GdV3O6 (P212121) by ML-r²SCAN -> cohesive energy 6.43 eV/atom
rhombohedral K4Rb6Al10Sb10O45 (R3m, #160) by ML-r²SCAN -> cohesive energy 4.88 eV/atom
rhombohedral Rb2NpY2Se6 (R-3m, #166) by ML-r2SCAN+rVV10 -> cohesive energy 4.78 eV/atom
Sc2Mo3Si (R-3m) by ML-r²SCAN -> cohesive energy 5.25 eV/atom
tetragonal CaYAgZn (P4mm, #99) by ML-r²SCAN -> cohesive energy 2.93 eV/atom
monoclinic RbNb3V2Mo2O17 (Cm, #8) by ML-r2SCAN+rVV10 -> cohesive energy 6.26 eV/atom
triclinic PdTi15O32 (P1, #1) by ML-r²SCAN -> cohesive energy 6.60 eV/atom
tetragonal OPtZn5 (P4/mmm, #123) by ML-r²SCAN -> cohesive energy 2.86 eV/atom